Ag2LaYO4 in P2/m by ML-HSE06 hybrid DFT -> predicted band gap 3.64 eV
MoIn₄S₃ in No. 139, neutral V_In center, In-rich regime by ML-r2SCAN+rVV10 -> defect formation energy 0.13 eV
LiV2CS2 in P-3m1 by ML-r2SCAN meta-GGA -> intrinsic resistivity at 300 K 97 μΩ cm
Rh₄Sn₈AlCa in No. 139 by ML-r2SCAN meta-GGA -> modulus of rigidity 35.0 GPa